These calculated values have been blurred a little, so none is exact

HfO2 in Pca21, Mg on Hf's site next to Ta on Hf's site
functional: approximate HSE06
location of ε(-1/-2) above the valence band edge: 4.7 eV

hexagonal GaN, F on the N sublattice immediately neighbouring C at a site normally held by N
functional: approximate HSE06
thermodynamic +1/-1 level above the valence band: 2.66 eV

cubic Y2O3 in Ia-3, vacancy left by a missing O atom adjacent to the O monovacancy
functional: approximate HSE06
E(+1/0) − E_VBM: 4.2 eV

Ge-I, substitutional P on the Ge site with the P-on-Ge substitution as its nearest neighbour
functional: approximate HSE06
transition level above valence band (+1/0): 0.7 eV

m-ZrO2, nearest-neighbor pair of a V_O vacancy and La in place of one Zr atom
functional: approximate HSE06
0/-1 thermodynamic level (from VBM): 4.66 eV

alpha-quartz SiO2, Mg on Si's site next to a vacancy of O
functional: approximate HSE06
thermodynamic charge transition level (0/-1) from the valence band: 5.48 eV

Hf0.5Zr0.5O2 in hafnia's polar orthorhombic form, with Hf and Zr in alternate (001) planes, C on O's site next to interstitial H
functional: approximate HSE06
transition level above valence band (-1/-3): 4.24 eV

β-Ga2O3, C on O's site next to S on O's site
functional: approximate HSE06
remark: at or just beyond a band edge in HSE06
position of the 0/-2 level above the VBM: 4.69 eV